Throughout this document, values are a machine-learned model's estimates of what the named functional would produce, not calculations or measurements. Some random noise has been added.

Based on ML-estimated r2SCAN, the dopant segregation energy (best interface site relative to the semiconductor interior, negative if the interface is preferred) for the Mg_Si substitutional defect at the junction of amorphous Ho2Si2O7 and Si(001) (remark: an idealized interface; a learned potential made the glass) is estimated at about -1.2 eV.
Property: bulk-to-interface segregation energy; system: the PtGe2/Si(001) heterointerface hosting substitutional Sn (remark: an idealized interface); ML-estimated r2SCAN value: -0.46 eV.
Going by ML-estimated r2SCAN, the segregation energy (dopant energy at the best interface site minus that inside the semiconductor) for an interstitial B atom at the interface of Er5Si3 on SiGe(001) (remark: an idealized interface) should be -3.3 eV.
The ML-estimated r2SCAN result for the interfacial segregation energy of the TiB/Si(110) interface with Te at a site normally held by Si (remark: an idealized interface) is about -1.2 eV.
At the ML-estimated r2SCAN level, the bulk-to-interface transfer energy (dopant energy at the best interface site minus that in the semiconductor) for amorphous Zn0.7Zr0.3O1.3 on Si(001) with Be occupying one Si site at the interface (remark: an idealized interface; a learned potential made the glass) is -1.08 eV.
The dopant segregation energy obtained with ML-estimated r2SCAN for a substitutional As atom at the interface of Si(001) with an overlayer of ScGe (CrB type) (remark: an idealized interface) is about -1.66 eV.
[ML-estimated r2SCAN] The segregation energy (final minus initial energy as the dopant leaves the semiconductor interior for the best interface site) for interstitial Nb sitting between the Cd film and the Ge(001) surface (remark: an idealized interface) is -2.0 eV.
Method: ML-estimated r2SCAN; property: segregation energy (energy change on moving the dopant from inside the semiconductor to its most stable interface site); structure: an interstitial Cl atom placed at the Pt2Si-on-SiGe(001) interface (remark: an idealized interface); value: -2.4 eV.
Property: minimum segregation energy (interface minus semiconductor interior, at the most favourable site); system: one Mg atom in place of a host Si atom at the interface of RhGa on Si(001) (remark: an idealized interface); ML-estimated r2SCAN value: about -3.2 eV.
Within the ML-estimated r2SCAN approximation, the dopant segregation energy (positive if the dopant prefers the semiconductor interior to every interface site) for one As atom in place of a host Si atom located at the Si(111)/MoAl5 boundary (remark: an idealized interface) takes the value -0.4 eV.
